Machine-learning estimates, not calculations

With ML-predicted HSE06, we obtain for a single Ag atom replacing In directly beside Sn at a site normally held by In in zinc-blende InP (F-43m) a binding energy with the Fermi level at the valence band's top of 0.13 eV.
With estimated HSE06, we obtain for the nearest-neighbour configuration of Ti occupying one Al site and the Ga_Al substitutional defect in θ-Al2O3 (C2/m) a fixed-charge binding energy for Ga_Al(0) + Ti_Al(0) → Ga_Al–Ti_Al(0) of 0 eV.
With estimated HSE06, we obtain for a single Ga atom replacing Hf as a nearest neighbour of one O atom in an interstitial position in Hf0.5Zr0.5O2 in hafnia's polar orthorhombic form, with Hf and Zr in alternate (001) planes a binding energy of the +1 complex of 1.15 eV.
Calculations on a F atom occupying a N site next to interstitial Li in wurtzite GaN with ML-predicted HSE06 yield a defect-pair binding energy for F_N(+2) + Li_i(+1) → F_N–Li_i(+3) of -1.01 eV.